Ba4Sr3ZrO9 (space group No. 111), native strontium interstitial
functional: ML-r2SCAN with HSE06 band edges
remark: further charges may be stable
ε(0/+) − Ev: 4.14 eV

glassy Si0.55Hf0.31Y0.14O0.83N0.73
functional: ML-r2SCAN+rVV10
remark: a learned potential made the glass
energy of formation: -2.37 eV/atom

orthorhombic RuSb2(010) deposited on cubic MgAl2O4(111)
functional: ML-r2SCAN+rVV10
remark: this method failed a lab check
work of separation per unit area: 1.52 J m-2

AgCu3S2 (space group No. 72)
functional: ML-r2SCAN+D4
estimated electronic band gap: 1.05 eV

interface of β-Al0.75In0.5Ga0.75O3 with β-Al1.5In0.5O3, coherently strained to (010)-oriented β-Al0.25In0.25Ga1.5O3
functional: an ML model of a dielectric-dependent hybrid + spin-orbit coupling
remark: this method failed a lab check
CBO (β-Al1.5In0.5O3 relative to β-Al0.75In0.5Ga0.75O3): 0.85 eV

glassy SnO2-ZrO2-In2O3 (28 mol% ZrO2 and 7.5 mol% In2O3, balance SnO2)
functional: ML-r2SCAN+rVV10
remark: a learned potential made the glass
density: 6.30 g/cm³

SrPdAl (space group No. 194), (10-12) face
functional: ML-r2SCAN
specific surface energy: 0.75 J m-2

Sr3V5As6O27 (space group No. 12)
functional: ML-HSE06
estimated electronic band gap: 2.20 eV

ThNiIrGa2 (space group P4/nmm), Ni migration by the vacancy mechanism, path: the easiest
functional: ML-r2SCAN on a learned potential's paths
migration energy: 1.92 eV

ErPdSi (space group P63/mmc)
functional: ML-r2SCAN
plasma frequency: 5.26 eV

cubic Ar(111) on top of cubic RbI(110)
functional: ML-r2SCAN+rVV10 with HSE06 band edges
VBO (Ar relative to RbI): -5.00 eV

Au(001) on GaN(10−10) (wurtzite structure)
functional: ML-r2SCAN+rVV10 with HSE06 band edges
n-SBH: 1.61 eV

Zn4O3(OH)2 (space group No. 164)
functional: ML-DD-r2SCANH with spin-orbit coupling
estimated electronic band gap: 4.39 eV

LuCu2O3 (space group No. 59)
functional: ML-PBEsol
room-temperature resistivity: 36.1 uOhm cm

amorphous HfSiO4 with a crystalline Os metal gate
functional: ML-r2SCAN
remark: a learned potential made the glass; this method failed a lab check
eWF: 4.95 eV

ML WS2/amorphous Zr0.7Si0.3O2 interface
functional: ML-r2SCAN with hybrid band edges
remark: a learned potential made the glass; this method failed a lab check
conduction band discontinuity (Zr0.7Si0.3O2 relative to WS2): 1.56 eV

Pd3S2 (space group No. 15), paired S-on-Pd and Pd-on-S antisites, charge: 0
functional: ML-r2SCAN+rVV10
antisite pair formation energy (nearby sites): 2.94 eV

BaUSi2O8 (space group No. 63), (010) face, from the bulk band edges
functional: ML-r2SCAN
ionization potential: 6.69 eV

calcium metaniobate (space group No. 14), calcium-site vacancy, in the growth that favours it most
functional: ML-r2SCAN with HSE06 band edges
remark: further charges may be stable
formation energy ΔEf with the Fermi level at the center of the bandgap: 1.79 eV

glassy Sb37S36Ge27
functional: ML-r2SCAN+rVV10
remark: a learned potential made the glass
density: 4.62 g/cm³

Fe2BiSe2 (space group No. 139), (103) face
functional: ML-r2SCAN
electron work function: 4.59 eV

rock-salt magnesium monoxide, carbon incorporated on the magnesium sublattice
functional: ML-HSE06
remark: further charges may be stable
ε(-/0) − Ev: 5.77 eV

CuAu(101) on Mo-ended Mo3Si(001) (A15 structure)
functional: ML-r2SCAN+rVV10
remark: this method failed a lab check
interface separation energy: 3.11 J m-2

cubic BaTe(100) on top of cubic BP(110)
functional: ML-r2SCAN+rVV10 with HSE06 band edges
VBO (BaTe relative to BP): -0.13 eV